BiMnO2Br (space group Pnma, #62) / ML-HSE06 / high-frequency dielectric constant: 4.73
Na2Ni(NbBr3)2·2H2O (space group P-1, #2) / ML-r2SCAN and r2SCAN+rVV10 / static εr: 8.1
SrZrF6 (space group Fm-3m, #225), (100)-oriented surface / ML-r²SCAN / VBM depth below vacuum: 9.63 eV
Rh2FeAl (space group Fm-3m, #225), (111)-oriented surface / ML-r²SCAN / surface energy σ: 2.50 J m-2
C4H9N9O5 (space group P-1, #2) / ML-GW (G0W0 from HSE06) / estimated band gap: 5.00 eV
BiAl0.75Sc0.25O3/La0.5Y0.5AlO3 on SrTiO3(001) / an ML model of a dielectric-dependent hybrid + spin-orbit coupling (remark: this method failed a lab check) / valence band offset of BiAl0.75Sc0.25O3 with respect to La0.5Y0.5AlO3: 0.97 eV
KCdCl3 (space group Pnma, #62), Cl_i / ML-r2SCAN+rVV10 with HSE06 band edges (remark: further charges may be stable) / ε(1+/0) − Ev: 1.94 eV
MnPt (space group P-6m2) / ML-r²SCAN / orientation-averaged linear expansion coefficient α(300 K): 10.9 ×10⁻⁶ K⁻¹
FrZrSi2Te7 (space group P2/m, #10) / ML-r2SCAN+rVV10 / mh*: 1.11 mₑ
FeSn2Se4 (space group P-1, #2), F_Se, under the most favorable growth conditions for the defect / ML-r2SCAN with HSE06 band edges (remark: further charges may be stable) / defect formation enthalpy with the Fermi energy at midgap: 0.80 eV
single-layer α-In2Se3 (octahedral In down)/Cu(100) interface / ML-r2SCAN+rVV10 / unrelaxed interfacial cleavage energy: 1.58 J m-2
Sr0.5Ca0.5SnO3/Sr0.5Pb0.5TiO3 on Ca0.5Pb0.5Zr0.5Ge0.5O3(001) / an ML model of a dielectric-dependent hybrid + spin-orbit coupling (remark: this method failed a lab check) / valence band offset of Sr0.5Ca0.5SnO3 with respect to Sr0.5Pb0.5TiO3: -1.84 eV
NaFe21O32 (space group Imm2, #44) / ML-r2SCAN+U / elastic shear modulus: 63 GPa
Sr4PdO5 (space group C2/m, #12) / ML-HSE06 / estimated band gap: 2.65 eV
body-centered tetragonal In, dilute S impurity / ML-r²SCAN / enthalpy of solution from the pure element: 0.11 eV
BaV3NS4 (space group Cm, #8) / ML-r²SCAN / enthalpy of formation: -1.46 eV atom⁻¹
Sr4Ca12GaSn3Bi2 (space group Pnma) / ML-r²SCAN / enthalpy of formation: -0.63 eV atom⁻¹
Te5MoW5Se7 (space group P-6m2, #187) / ML-r2SCAN+rVV10 / electron effective mass: 0.56 mₑ
Pd3Au8 (space group C2/m, #12) / ML-r²SCAN / elastic shear modulus: 33.3 GPa
Rh3InPbS2 (space group R-3m, #166), (0001)-oriented surface / ML-RPBE / oxygen adsorption energy calculated with the RPBE functional: 1.05 eV
Zn8Te3Se4S5 (space group P3221) / ML-r²SCAN / ε_elec from r2SCAN: 7.33
KTlSnSeS2 (space group C2/m, #12) / ML-r2SCAN+rVV10 / enthalpy of formation: -0.79 eV atom⁻¹
BeAs2 (space group C2/c, #15), C_As / ML-HSE06 (remark: further charges may be stable) / ε(0/1-) − Ev: 0.02 eV
Sr2Ca6Al7 (space group P213, #198) / ML-r²SCAN / elastic shear modulus: 22.9 GPa